Ca6Cr9Ge3Rh13 (#111) / ML-r²SCAN / minimum unscreened plasma energy over polarizations 1.21 eV
Y3RhIn3Sn2 (#189) / ML-r²SCAN / width of the energy range where the principal components of Re ε differ in sign 0.000 eV
YCrO3 (001) [Pnma] grown on Si (100) [Fd-3m], lattice match 3 / ML-r²SCAN+rVV10 with HSE06 band edges / conduction-band offset (YCrO3 minus Si) 0.89 eV
Ca3PtY3Sn2 (#189) / ML-r²SCAN / width of the energy range where the principal components of Re ε differ in sign 0.000 eV
InPO3 (P21/c) / ML-r²SCAN+rVV10 / highest phonon frequency ω_max 1232 cm^-1
SrSnTe (#31) / ML-r²SCAN / dielectric loss factor ε″ at 633 nm wavelength 10.2
Mg2MnGaO6 (#1) / ML-r²SCAN+U / Poisson ratio (ν) 0.306
Li4ThSe4 (#12) / ML-r²SCAN+rVV10 / vibrational zero-point energy 36.1 meV atom⁻¹
Nd3Ga5ZrO14 (#150) / ML-r²SCAN / minimal lattice thermal conductivity (k_min) 1.15 W/mK
Mg3Sc4O9 (#148), for T = 300 K / ML-r²SCAN / CV per unit volume 2.79 MJ/(m³ K)
B2SO6 (Ibam) / ML-r²SCAN / frequency of the strongest IR mode 1074 cm^-1
Ba2In2O7 (#74) / ML-HSE06 / calculated density 6.16 g cm⁻³
TiZrZnS (#187) / ML-r²SCAN / V/N 17.2 A^3/atom
LaCo3GaBi (#191) / ML-r²SCAN / magnetic energy difference ΔE = E_other − EFM (lowest-energy other order) -3 meV per magnetic atom
NiMnCr2O6 (#146) / ML-r²SCAN / total magnon bandwidth W_mag 98 meV
ScAl3 (100) [Pm-3m] on a CdF2 (110) [Fm-3m] substrate / ML-r²SCAN+rVV10 / interface dipole Δ 0.17 eV